# Output of a DFT surrogate

| crystal | symmetry | system | theory | remark | result |
|---|---|---|---|---|---|
| glassy C:H (55 at.% C and 45 at.% H, density 2.019 g/cm³) | - | - | ML-r²SCAN+rVV10 | a learned potential made the glass | Young's modulus 180 GPa |
| CsCuHfS₃ | P1 | - | ML-DFT-r2SCAN | - | bulk modulus B_0 37.0 GPa |
| AsS₃Sc | Pnma | Mg dopant on a Sc site | ML-r²SCAN+rVV10 with HSE06 band edges | further charges may be stable | acceptor level (−/0) above E_v 0.33 eV |
| Fe(110) on SrHfO3(001) (orthorhombic perovskite structure) | - | - | ML-r²SCAN+rVV10 with HSE06 band edges | - | Φ_Bn 1.64 eV |
| amorphous Ge17S69Te14 | - | - | ML-r²SCAN+rVV10 | a learned potential made the glass | Young's modulus 13.2 GPa |
| glassy MoNbS (atomic ratio Mo:Nb:S = 48:16:36) | - | - | ML-r²SCAN+rVV10 | a learned potential made the glass | mass density 7.46 g cm⁻³ |
| Ce3Pu3Tl6Se4S8 | P2/m | - | ML-DFT-HSE06 | - | estimated electronic band gap 1.98 eV |
| Er6CoCl10 | P-1 | - | ML-DFT-HSE06 | - | high-frequency dielectric constant 4.99 |
| a-In₀.₅₅Hf₀.₃₄Zn₀.₀₇Ga₀.₀₄O₁.₆₃₅ | - | - | ML-r²SCAN+rVV10 | a learned potential made the glass | mass density 7.68 g cm⁻³ |
| c-BN (001)/ErGa₃ interface | - | - | ML-r²SCAN with HSE06 band edges | this method failed a lab check; 4f levels left out | Φ_Bn 3.23 eV |
| amorphous SiO₂/HfO₂ with a mixed-oxide dipole layer (75% Pm, 25% Li) | - | - | ML-DFT-r2SCAN | a learned potential made the glass; this method failed a lab check; the HfO2 is largely crystalline | threshold-voltage change (ΔV_TH) -0.675 V |
| KTlS | P21/m | - | ML-DFT-r2SCAN | - | m_h 1.22 m_0 |
| CO2 | I-42d | interstitial O | ML-r²SCAN with HSE06 band edges | further charges may be stable | donor level (0/+) above E_v 1.91 eV |
| NiAl(110) on HfGeO4(001) (scheelite structure) | - | - | ML-r²SCAN+rVV10 with HSE06 band edges | - | Φ_Bn 1.73 eV |
| GeO₂P₂Sm₂ | P4̄m2 | - | ML-r²SCANh | - | static k value 18.7 |
| HfHg₂O₃(101̄2) surface | P3̄m1 | from the bulk band edges | ML-r²SCAN+U | - | IP 5.89 eV |